Machine-learning estimates for real and hypothetical materials.

beryllium selenate (I-4) by ML-r2SCAN+rVV10, quasi-harmonic to first order => mean linear thermal expansion coefficient at 300 K from r2SCAN 11.8 ppm/°C
zinc thioaluminate (Cmcm) by ML-r2SCAN, quasi-harmonic to first order => mean linear thermal expansion coefficient at 300 K from r2SCAN 7.8 ppm/°C
ScRu3B4 (Cmcm) by ML-r2SCAN, quasi-harmonic to first order => mean linear thermal expansion coefficient at 300 K from r2SCAN 6.1 ppm/°C
Sn28Ge4PdPt7 (P-1) by ML-DFT-r2SCAN => orientation-averaged linear expansion coefficient α(300 K) 11.1 ppm/°C
B2C17N5 (Cm) by ML-DFT-r2SCAN => orientation-averaged linear expansion coefficient α(300 K) 5.2 ppm/°C
lanthanum hafnate (Fd-3m) by ML-r2SCAN, quasi-harmonic to first order => mean linear thermal expansion coefficient at 300 K from r2SCAN 8.9 ppm/°C
Cs2NaFeF6 (Fm-3m) by ML-r2SCAN, quasi-harmonic to first order => mean linear thermal expansion coefficient at 300 K from r2SCAN 30.8 ppm/°C
LaZn3GaCu3AsRh6 (Amm2) by ML-r2SCAN, quasi-harmonic to first order => mean linear thermal expansion coefficient at 300 K from r2SCAN 11.2 ppm/°C
ScTcIrGa (F-43m) by ML-r2SCAN, quasi-harmonic to first order => mean linear thermal expansion coefficient at 300 K from r2SCAN 10.0 ppm/°C
Ta6Fe7 (R-3m) by ML-DFT-r2SCAN => orientation-averaged linear expansion coefficient α(300 K) 6.9 ppm/°C
Na9In6Sb22As3 (Cm) by ML-DFT-r2SCAN => orientation-averaged linear expansion coefficient α(300 K) 16.1 ppm/°C
Zr5MnZn6Fe4Ag (P4/mmm) by ML-DFT-r2SCAN => orientation-averaged linear expansion coefficient α(300 K) 12.5 ppm/°C